Rough figures, taken from calculations and perturbed at random.

Within the approximate HSE approximation, the E(-1/0) - E<sub>VBM</sub> for carbon incorporated on the oxygen sublattice adjacent to an interstitial fluorine atom in baddeleyite-type hafnium(IV) oxide (remark: the host may rearrange around C_O–F_i(-1); C_O–F_i can rearrange into a lower defect) takes the value about 3.58 eV.
Our approximate HSE estimate of the E(-2/-1) - E<sub>VBM</sub> for sulfur incorporated on the nitrogen sublattice adjacent to the nitrogen vacancy in wurtzite aluminium nitride is 5.33 eV.
For the E(-1/0) - E<sub>VBM</sub> of silicon incorporated on the hafnium sublattice adjacent to tungsten incorporated on the hafnium sublattice in ordered Hf<sub>0.5</sub>Zr<sub>0.5</sub>O<sub>2</sub> (Pc, chemically ordered alloy), approximate PBE0 yields about 5.16 eV.
The E(+1/+2) - E<sub>VBM</sub> for Al on Sc's site next to a vacancy of O in cubic Sc2O3 (Ia-3), according to approximate r²SCAN, is about 3.03 eV.
